Calculated results with some random noise added

monoclinic HfO2 (P21/c), C on O's site next to F on O's site / approximate HSE06 (remark: C_O–F_O(+5) may not be converged) / transition level above valence band (+5/+4) 2.36 eV
theta-Al2O3 (C2/m, #12), vacancy on the O sublattice neighboring Al-site Ga / approximate HSE06 (remark: Ga_Al–v_O(+2) has rearranged away from the named sites) / binding energy (positive if they attract) (Ga_Al(0) + v_O(+2) → Ga_Al–v_O(+2)) -0.37 eV
3C-SiC (F-43m, #216), diffusion of interstitial Co, net charge 0, unpaired electrons: 1 / approximate r2SCAN / migration barrier (in all three dimensions) 2.72 eV
HfZrO4 (Pc, #7), Hf-site W neighboring O-site F, chemically ordered alloy / approximate HSE06 / transition level above valence band (0/-1) 4.6 eV